Surrogate-model predictions

- orthorhombic SrRuO₃(010) with a trigonal Ti₂O(011̄1) overlayer: ML-predicted r2SCAN+rVV10 work of separation per unit area 4.87 J/m²